Output of a DFT surrogate for materials that may not exist

With ML-r2SCAN+rVV10, we obtain for Sn₂Zn₂Na₆Cl₇F₇ in Fmm2 a formation enthalpy of -2.30 eV/atom. Calculations on the (111) surface of K2BiFCl6 in Fm-3m with ML-DFT-r2SCAN yield an ionization potential of 7.32 eV. With ML-r2SCAN+rVV10, we obtain for the Cu(001)–ScPO₄(100) interface (remark: this method failed a lab check) an interfacial work of separation of 0.70 J m⁻². With ML-DFT-r2SCAN, we obtain for Pu3SiAsSeN in R3m a shear elastic modulus of 43.7 GPa.